ML-DFT (r2SCAN) predicts that Ba2Ir4Ga3Si [P-4m2, no. 115] has an interband part of Im ε(ω) at a photon energy of 5 eV of 5.40.
ML-DFT (r2SCAN) predicts that La3Pr6Mn2GeO6 [Cm, no. 8] has an interband part of Im ε(ω) at a photon energy of 5 eV of 4.80.
ML-DFT (r2SCAN) gives Zr4GaNi2Ag2Ir [P4/mbm, no. 127] an interband part of Im ε(ω) at a photon energy of 5 eV of 9.6.
ML-DFT (r2SCAN) gives Ti3PdGa2C [Fd-3m, no. 227] an interband part of Im ε(ω) at a photon energy of 5 eV of 10.5.
ML-DFT (r2SCAN) gives Ba3Sn6Pt2Pb3Au [P3m1, no. 156] an interband part of Im ε(ω) at a photon energy of 5 eV of 5.94.
ML-DFT (r2SCAN) gives CuMg6ZnO8 [P4/mmm, no. 123] an interband part of Im ε(ω) at a photon energy of 5 eV of 0.90.
ML-DFT (r2SCAN) gives Sc2MgPt3Al4 [P-4m2, no. 115] an interband part of Im ε(ω) at a photon energy of 5 eV of 7.66.
ML-DFT (r2SCAN) predicts that Ni7Pt3 [C2/m, no. 12] has an interband part of Im ε(ω) at a photon energy of 5 eV of 5.09.
ML-DFT (r2SCAN) predicts that CaMnIn2Al4 [R-3m] has an interband part of Im ε(ω) at a photon energy of 5 eV of 5.53.
ML-DFT (r2SCAN) gives YGeN2 [R-3m, no. 166] an interband part of Im ε(ω) at a photon energy of 5 eV of 6.53.
ML-DFT (r2SCAN) gives Sc2Ag2Se [P4/mbm, no. 127] an interband part of Im ε(ω) at a photon energy of 5 eV of 6.50.
ML-DFT (r2SCAN) predicts that Sr3LaRh8 [R3m, no. 160] has an interband part of Im ε(ω) at a photon energy of 5 eV of 6.69.
ML-DFT (r2SCAN) gives ScIr6Au5 [Immm, no. 71] an interband part of Im ε(ω) at a photon energy of 5 eV of 6.80.
ML-DFT (r2SCAN) predicts that Mg3GaNi29Sb7 [Cmcm, no. 63] has an interband part of Im ε(ω) at a photon energy of 5 eV of 7.67.
ML-DFT (r2SCAN) gives Na4Ag2O [I4/mmm, no. 139] an interband part of Im ε(ω) at a photon energy of 5 eV of 1.52.
ML-DFT (r2SCAN) predicts that ZrNi6Si6 [P6/mmm, no. 191] has an interband part of Im ε(ω) at a photon energy of 5 eV of 13.1.